README: all listed values are machine-learned estimates of what the stated method would give and should not be cited as calculations or measurements. Some random noise has been added.

We consider a substitutional arsenic atom at the interface of Si(110) with an overlayer of IrSn2 (relaxed from COD 9009019) (remark: an idealized interface), for which the surrogate DFT (r2SCAN) energy of segregation (dopant at the optimal interface site minus dopant in the semiconductor) is about -0.4 eV.
Applied to a complex of one vacancy and one Sb on adjoining lattice sites in Si with a single aluminum interstitial attached, surrogate hybrid DFT (HSE06) gives the interstitial trapping energy (energy before capture minus energy after, neutral charge states throughout) as 5.3 eV.
In the surrogate hybrid DFT (HSE06) description of interstitial nickel trapped by the dopant-decorated vacancy Bi4V in diamond cubic Si (Fd-3m) (remark: all defects neutral), the interstitial-to-cluster binding energy is about 0.79 eV.
The short answer is that the surrogate DFT (r2SCAN) segregation energy per atom (most stable interface position minus a position inside the semiconductor) for aluminum at an interstitial site at the buried interface of VIr-covered Si(111) (remark: an idealized interface) is -1.7 eV.
For the best-site segregation energy (interface minus semiconductor interior) of selenium at a site normally held by Si at the interface of Si(110) with an overlayer of Rh2Si (remark: an idealized interface), surrogate DFT (r2SCAN) yields -2.0 eV.
For a defect pair of As-site H and Ga-site Sn (HAs–SnGa) in CuAu-I ordered In0.5Ga0.5As (P-4m2, an ordered alloy), the surrogate hybrid DFT (HSE06) Eb for neutral pair from neutral constituents (positive means attraction) is 0.8 eV.
We consider LaScO3(100) coated with Rh(001), with oxygen at an areal density of 7.7 nm^-2 at the boundary (remark: this method failed a lab check: a work of adhesion's change between two substrates), for which the surrogate r2SCAN+rVV10 work of separation (relaxed separated slabs minus the joined interface, per unit area, with the impurity on its preferred side) is 1.7 J m-2.
Surrogate hybrid DFT (HSE06) puts the binding energy E_b (neutral pair from neutral constituents, > 0 is attractive) for a defect pair of a cobalt-on-germanium substitution and a cobalt interstitial defect (Co_Ge–Coᵢ) in zinc-blende Si₀.₅Ge₀.₅ (F-43m, no. 216, an ordered alloy) at 1.96 eV.
The short answer is that the surrogate hybrid DFT (HSE06) E_bind (energy released on pairing) for neutral pair from neutral constituents for Te on O's site next to interstitial Mn in Si2N2O (Cmc21) is about 0.33 eV.
Surrogate DFT (r2SCAN) | Ta(110) on YAlO3(100) with boron at 3.9 atoms per nm² trapped beneath the film (remark: not checked against measurements) | work of adhesion (energy per area to part the interface into relaxed surfaces, leaving the impurity where the energy is lower) | 1.6 J m-2
Result for the O_i defect in the interfacial region of V3Ge/SiGe(110) (remark: an idealized interface), surrogate DFT (r2SCAN) level, segregation energy (negative when the best interface site is more stable than a site inside the semiconductor): -1.31 eV.
The surrogate hybrid DFT (HSE06) prediction for the binding energy (positive if they attract) (between neutral defects) of Ba on W's site next to interstitial N in 2H-WS2 (P63/mmc) is 1.0 eV.
For an interstitial niobium atom at the boundary between Ge(001) and a film of Pt2Ge (remark: an idealized interface), the dopant segregation energy (best interface site relative to the semiconductor interior, negative if the interface is preferred) at the surrogate DFT (r2SCAN) level of theory is about -2.0 eV.
The predicted segregation energy for platinum at an interstitial site located at the Ge(001)/TiSi2 boundary (remark: an idealized interface), using surrogate DFT (r2SCAN), is -2.9 eV.
For a system consisting of the complex formed when the platinum interstitial joins the vacancy-dopant cluster Zn2V in diamond cubic Si (Fd-3m), the surrogate hybrid DFT (HSE06) capture energy (drop in energy on adding one neutral interstitial to the neutral cluster) is 3.52 eV.
According to surrogate hybrid DFT (HSE06), the association energy (> 0 is attractive) for neutral pair from neutral constituents for the complex formed by Ge replacing Ga and the P vacancy (Ge_Ga–V_P) in GaP equals 1.36 eV.
With exchange and correlation described by surrogate DFT (r2SCAN), the interface segregation energy for a substitutional tellurium atom at the plane of contact between C49-TiSi2 and Ge(111) (remark: an idealized interface) is about -3.0 eV.
Q: What is the surrogate hybrid DFT (HSE06) pairing energy (neutral defects, energy cost of separating the pair) for a pair made of a substitutional Sr dopant and a substitutional Be dopant in α-Ge? A: about 1.3 eV.
